Surrogate-model predictions for materials that may not exist (not first-principles results):

ML-r2SCAN predicts that YSi2Ag2Pd10 (Amm2) has a Ranganathan–Ostoja-Starzewski anisotropy index of 0.66.
ML-r2SCAN+rVV10 predicts that Ti2Lu2Cs18Te5O9 (Pmma) (absolute temperature 300 K) has a phononic thermal diffusivity of 0.43 mm²/s.
ML-r2SCAN+SOC predicts that TiCa2Se4 (Fd-3m) has a spin-splitting parameter α of the valence band of 0.0000 eV Å.
ML-r2SCAN gives CaTeFe2O6 (Cmmm) (at 300 K) a phononic thermal diffusivity of 1.98 mm²/s.
ML-r2SCAN+U predicts that Ca2In2O5 (Pbcm) has a ρ of 5.17 g/cm^3.
ML-r2SCAN gives PtRh2 (P4/nmm) a density of states at the Fermi level of 1.36 per eV per atom.
ML-HSE06 gives AlGaLi4O6 (C2) a predicted direct gap Eg^dir of 5.27 eV.
ML-r2SCAN gives PuPa2Ca3P6 (R3m) a N(EF) with SOC of 0.637 per eV per atom.
ML-r2SCAN gives RuPd4Mn5 (P4/mmm) a fraction of incident sunlight absorbed by an opaque specimen of 39.9 %.
ML-r2SCAN predicts that Pt6CaSn (P4/mmm) has a Poisson ratio of 0.343.
ML-r2SCAN predicts that MgZn (Pm-3m) has an imaginary part of the interband dielectric function at 0.75 eV of 50.6.
ML-r2SCAN predicts that In3V12Nb8As (P6_3/mmc) has a magnon energy bandwidth of 124 meV.
ML-r2SCAN predicts that ZnLa4C (C2/c) has a volume of 29.2 Å³ per atom.
ML-HSE06 predicts that Au2HgSiOSe3 (Cm) has a predicted direct gap Eg^dir of 1.32 eV.
ML-r2SCAN predicts that Ge2O3F2 (P-1) (absolute temperature 300 K) has a c-axis lattice thermal conductivity of 9.0 W/(m·K).
ML-r2SCAN gives FeGa13Mn (P-3m1) an imaginary part of the interband dielectric function at 0.5 eV of 105.